Machine-learning estimates, not calculations

4H-SiC, defect pair of interstitial carbon and fluorine replacing silicon / ML-predicted HSE06 / binding energy (positive if they attract) (F_Si(+1) + C_i(+1) → F_Si–C_i(+2)) 3.21 eV
zinc-blende GaAs (space group F-43m), Nb on Ga's site next to interstitial Li / ML-estimated HSE06 / binding energy (positive if they attract) (Nb_Ga(+2) + Li_i(+1) → Nb_Ga–Li_i(+3)) -0.55 eV
corundum (Al2O3), defect pair of nitrogen at an interstitial site and bromine replacing oxygen / surrogate HSE06 / binding energy (positive if they attract) (Fermi level at the valence band's top) -0.94 eV
wurtzite GaN (space group P63mc), B on Ga's site next to interstitial C / ML-estimated HSE06 / binding energy (positive if they attract) (B_Ga(0) + C_i(+2) → B_Ga–C_i(+2)) 2.25 eV
diamond cubic Si (space group Fd-3m), interstitial Cu next to interstitial Na / surrogate HSE06 / binding energy (positive if they attract) (Cu_i(0) + Na_i(+1) + e⁻ → Cu_i–Na_i(0)) 0.37 eV
c-BN, defect pair of chromium at an interstitial site and carbon replacing boron / estimated HSE06 / binding energy (positive if they attract) (between neutral defects) 2.84 eV
HfO2 (space group Pca21), Be on Hf's site next to F on O's site / surrogate HSE06 / binding energy (positive if they attract) (Be_Hf(-2) + F_O(+1) → Be_Hf–F_O(-1)) 1.09 eV
low quartz (SiO2), defect pair of interstitial oxygen and nitrogen replacing oxygen / ML-HSE06 / binding energy (positive if they attract) (N_O(0) + O_i(0) → N_O–O_i(0)) 2.02 eV